# Predictions of a model fitted to DFT for real and hypothetical materials (not simulated directly)

- CuZn(110) on TiSi₂(001) (C49 type): ML-r²SCAN+rVV10 (remark: this method failed a lab check) interfacial cleavage energy 2.7 J/m2
- a-SiN (atomic ratio Si:N = 64:36, density 2.321 g/cm³): ML-r²SCAN+rVV10 (remark: a learned potential made the glass) formation energy per atom -0.5 eV/atom